Estimates, from a fitted model

# ML-estimated bulk modulus B [gigapascals]; ML-estimated Young's modulus [GPa]
Sb$_{2}$Y$_{4}$Se$_{9}$ is 51 63
Yb$_{0.8}$Sm$_{0.2}$H$_{1.92}$ is 54 90
S(FeSb$_{3}$)$_{4}$ is 89 130
Fe$_{2}$Ge$_{2}$O$_{8}$Pb is 87 100
SAlCu2 is 96 100
Bi$_{0.38}$Sb$_{1.62}$S$_{3}$ is 32.5 43
Cr$_{2}$Fe$_{3}$PO$_{4}$F$_{10}$ is 76 90
VGaO$_{4}$ is 111 140
LuSiCu$_{2}$ is 114 160
Sm$_{3}$I$_{4}$ is 23.5 32
Rb$_{4}$Si$_{24}$ is 82 130
Cmcm Te$_{2}$ZnO$_{6}$ is 89 120
Im$\bar{3}$ K(MgSb$_{3}$)$_{4}$ is 33.6 45
CaZn(CO$_{3}$)$_{2}$ is 98 110
YMnGa is 73 120
TbZn$_{3}$ is 75 110
I4/mmm ScIr$_{1.94}$Pt$_{0.06}$Si$_{2}$ is 204 240
I$\bar{4}$2d KTmTe$_{2}$ is 30.5 46
Mg$_{2.56}$Cu$_{0.44}$V$_{2}$O$_{8}$ is 109 140
BaNa$_{2}$Mg$_{2}$Ni$_{5}$F$_{18}$ is 76 100
P63/mmc Ta2ScN is 206 250
K$_{0.71}$Na$_{1.29}$MgC$_{2}$O$_{6}$ is 60 80
MnPIr is 186 210
BPt$_{2}$ is 251 160
Mo3C2 is 327 410
SrHgSe2 is 39.6 48
Mn$_{2}$AlC is 137 220
Ca2CoReO6 is 171 170
N4Ru3 is 275 300
Al$_{2}$BH$_{9}$ is 22.9 47
tricobalt phosphide (Co$_{3}$P) is 196 200
NbSi is 196 300